ML estimates for materials that may not exist:

intermetallic Ni2Pd6Pt in #65 / ML-r2SCAN / plasmonic quality factor −ε1/ε2 at 633 nm 0.82
intermetallic Ca4RhPd3 in #25 / ML-r2SCAN / plasmonic quality factor −ε1/ε2 at 633 nm 0.27